Estimates, from a fitted model

Columns: ML-estimated thermal conductivity [W m⁻¹ K⁻¹]; ML-estimated enthalpy of formation [eV atom⁻¹]; ML-estimated volume per atom [Å³]; ML-estimated shear modulus [GPa]
CaZr2CoO6: 2.7, -3.19, 11.97, 80
Ca0.15Ba0.85Ni2P4: 10, -0.70, 17.43, 52
In3La8: 6.8, -0.39, 33.0, 21
Zr0.24Nb0.76C: 40, -0.82, 11.43, 200
KOsSb: 4.5, -0.14, 27.3, 21
Mg2.97Zn0.03Sb2: 1.6, -0.49, 26.2, 15
Ca0.8Co0.2F2 (Fm-3m): 2.9, -3.83, 13.06, 42
Sn0.49Ge0.51Te: 1.0, -0.24, 29.7, 14
Co1.37Ni1.63Sn2S2: 6.8, -0.41, 15.65, 50
Fe3Rb2S4: 2.0, -0.94, 23.5, 15
InRb9Te6: 0.65, -1.12, 44.4, 6.4
Na1.7K0.3YbC2O6F: 2.5, -2.47, 12.13, 34
Ca3O4Zn: 5.6, -2.91, 12.95, 72
InAgOs3Se6S2: 1.3, -0.38, 19.92, 36
As5BaMg2Mn3Rb3: 1.9, -0.74, 26.9, 21
GeMgP2: 21, -0.41, 21.9, 33
Ba3Br10Sr2: 0.66, -2.55, 33.9, 12
Ca3O9Ti2Zr: 2.7, -3.51, 11.75, 100
CsMg4P3: 2.9, -0.84, 24.7, 24
Ag4Co3NiRu2: 25, 0.23, 14.13, 52
Cd0.78Sr0.22F2 (Fm-3m): 1.6, -2.83, 13.66, 31
Br5KPb2 (I4/mcm): 0.39, -1.23, 31.5, 8
Cu0.75Ag0.2Nd0.1In0.9Te2: 1.2, -0.39, 30.0, 17
EuHO: 3.3, -2.14, 14.32, 35
GaSr2Tl: 10, -0.45, 32.3, 16
Ti0.75Si0.25O2: 4.1, -3.21, 11.09, 72
InK3P2: 1.5, -0.52, 31.5, 11
Fe2Se3 (R-3m): 3.1, -0.35, 18.07, 19
Bi2O4Sr: 1.8, -1.82, 18.19, 19
CsGdSe2: 1.4, -1.98, 32.8, 22
Mg2CdNi3: 59, -0.18, 14.92, 46
La4Ru4Sb: 2.6, -0.52, 23.9, 27